tantalum disilicide (0001) with a Ru₂Si (010) overlayer, fit 2; ML-r2SCAN+rVV10; shortest distance across 2.33 Å
calcium fluoride (110) with a hafnium nitride (100) overlayer; ML-r2SCAN+rVV10; shortest distance across 2.18 Å
copper indium sulfide (110) with a tin (100) overlayer; ML-r2SCAN+rVV10; shortest distance across 2.65 Å
tetragonal barium titanate (110) with a Cu₃Sn (100) overlayer; ML-r2SCAN+rVV10; shortest distance across 2.00 Å